# ML estimates for materials that may not exist

[ML-r²SCAN] film of crystalline Mg on Al₂O₃ (remark: a learned potential made the glass): unrelaxed work of adhesion = 1.77 J m-2
[ML-r²SCAN with HSE06 band edges] trigonal Hf₂N₂S (P3̄m1), Fe on the Hf site (remark: further charges may be stable): acceptor level (0/-1) above E_v = 0.25 eV
[ML-r²SCAN] amorphous SiO2/HfO2 with an oxide layer of In, at 10.9×10¹⁴ cations/cm² (remark: a learned potential made the glass; this method failed a lab check; the HfO2 is largely crystalline): Vth change = -0.168 V
[ML-r²SCAN] monoclinic AlBaLiO₃(100) surface (P2₁/c), from the bulk band edges: ionisation energy = 5.11 eV
[ML-HSE06 + SOC] In₀.₇₅Al₀.₂₅As₀.₂₅P₀.₇₅/Si₁₋ₓGeₓ (x = 0.96875) heterostructure (substrate: AlAs(001)) (remark: this method failed a lab check): valence-band edge of In₀.₇₅Al₀.₂₅As₀.₂₅P₀.₇₅ above that of Si₀.₀₃₁₂₅Ge₀.₉₆₈₇₅ = -0.87 eV
[ML-r²SCAN] tetragonal BiGaIr₂Ti₂ (I4̄2d): conduction-band effective mass = 0.81 m_e
[ML-r²SCAN] triclinic VTi₇Zn₈N₁₆ (P1), V–Zn exchange defect, charge: 0: energy required to interchange two atoms on nearby lattice sites = 0.97 eV
[ML-r²SCAN] hexagonal AlRh₃Sr₂(101̄3) surface (P6₃/mmc): surface energy γ = 1.09 J m-2
[ML-r²SCAN] triclinic TiCaGeO₅ (P1̄), pair of Ge_Ti and Ti_Ge antisite defects, charge: 0: energy required to interchange two atoms on nearby lattice sites = 0.55 eV
[ML-r²SCAN+rVV10 with HSE06 band edges] hexagonal Ru(0001) contact on cubic SrS(100) (remark: this method failed a lab check): Φ_Bn = 0.64 eV
[ML-r²SCAN] tetragonal In₃AgTi₁₂ (I4̄m2): formation energy per atom = -0.10 eV atom⁻¹
[ML-HSE] Cu2Sn2As2O11 (P1): formation energy per atom = -1.26 eV atom⁻¹
[ML-HSEsol] triclinic ordered AgIn₀.₅Al₀.₅Se₁.₉₃₇₅S₀.₀₆₂₅ (P1): predicted band gap = 1.59 eV
[ML-HSE] cubic TiNi₂O₄(100) surface (Fd3̄m), from the bulk band edges: ionisation energy = 7.78 eV
[ML-HSE] tetragonal Ta₃Ca₂KO₁₀ (P4/mmm): electronic part of the relative permittivity (ε_el) = 3.62
[ML-r²SCAN+rVV10] rhombohedral BiBa₂At (R3̄m): hole effective mass = 2.01 m_e